Estimated by a model fitted to DFT

ZrSi2 (010) deposited on VRh3 (100) | estimated r²SCAN+rVV10 | W_sep: 6.22 J m⁻²
BaMoO3 (110) deposited on SnTe (110) | estimated r²SCAN+rVV10 (remark: this method failed a lab check: work of separation) | W_sep: 0.62 J m⁻²
Pd (110) deposited on Ga2Te5 (121) | estimated r²SCAN+rVV10 (remark: this method failed a lab check: work of separation) | W_sep: 2.7 J m⁻²
I-42m Cu2CdSnTe4(001) on F-43m GaSb(110) | estimated r²SCAN+rVV10 | W_sep: 0.36 J m⁻²